Estimates, from a fitted model

For each compound: ML-estimated dielectric constant; ML-estimated bandgap [eV]
TmAlSe₃: 12 2.41
CaBa₂SO₆: 14 5.21
KAs3O8 (C2/c): 9 4.15
BaAgAsO4: 11 3.25
Cs3NaW2O8: 7.0 5.30
Be₀.₃Mg₀.₇O: 10 8.00
YbZrVSiO₈: 13 3.60
Dy₀.₀₉VBi₀.₉₁O₄: 33 2.65